Estimates from a network trained on simulations for known or invented materials (not first-principles results).

[ML-r2SCAN with HSE06 band edges] ferroelectric SrBi2Nb2O9, nitrogen at the oxygen position (NO), in the growth environment that most promotes this defect (remark: further charges may be stable): formation energy ΔEf with the Fermi level at the center of the bandgap = 3.38 eV